1. KNi₂Ge₂ (space group I4/mmm, tetragonal), (100) face: ML-RPBE adsorption energy of Cl by RPBE -1.53 eV
2. ZrIr2 on InAlP2(001): ML-DFT-r2SCAN interface energy 0.42 J/m²
3. Ba3CuGa3 (space group C2/m), (010) surface: ML-DFT-r2SCAN work function 2.38 eV
4. cubic Xe (100) grown on PbFCl-type LaSF (001): ML-r²SCAN+rVV10 (remark: this method failed a lab check) work of separation 0.19 J/m²
5. Si₁₋ₓGeₓ (x = 0.75)/Si₁₋ₓGeₓ (x = 0.21875), coherently strained to (001)-oriented Ge: ML-HSE06 + SOC (remark: this method failed a lab check) electron barrier from the first layer into the second -0.53 eV
6. Zn₄TeSeS₂ (space group I4̄2d, tetragonal), (102) face, from the bulk band edges: ML-DFT-HSE06 ionization potential 6.16 eV
7. CsTaB₂O₆ (space group Pmn2₁, orthorhombic), Be incorporated on the B sublattice: ML-r²SCAN with HSE06 band edges (remark: further charges may be stable) transition level above valence band (0/-1) 1.35 eV
8. Pm-3m ThRh3(100) on R-3c IrF3(01-12): ML-r²SCAN+rVV10 (remark: this method failed a lab check) work of separation 2.48 J/m²
9. β-Al₁.₅In₀.₂₅Ga₀.₂₅O₃/β-(AlₓGa₁₋ₓ)₂O₃ (x = 0.625), coherently strained to (001)-oriented β-AlGaO₃: an ML model of a dielectric-dependent hybrid + SOC (remark: this method failed a lab check) hole barrier from the first layer into the second -0.03 eV
10. amorphous S85La15 oxide: an ML model of a learned potential density 3.26 g/cm³
11. TbNi₂P₂C (space group P2₁/c, monoclinic): ML-DFT-r2SCAN (remark: 4f levels left out) estimated band gap 0.00 eV
12. K₂Zn₃SnP₄ (space group Cm, monoclinic): an ML model of a calculation of effective masses (r²SCAN on HSE06's structure, without spin-orbit coupling) mean hole mass 0.49 mₑ
13. amorphous Si₀.₈B₀.₂O₀.₂₈₆N₁.₀₇₆: ML-DFT-r2SCAN (remark: a learned potential made the glass) static dielectric constant 7.22
14. Bi (0001) on NbO (110): ML-r²SCAN+rVV10 (remark: this method failed a lab check) work of separation 1.62 J/m²
15. YRhOsS₅ (space group Pca2₁, orthorhombic): ML-r²SCAN+rVV10 (remark: without LO-TO splitting) top optical phonon 442 cm⁻¹
16. amorphous Mg51Si38Ta7La4 oxide: ML-DFT-r2SCAN (remark: a learned potential made the glass) estimated gap with tail states 4.23 eV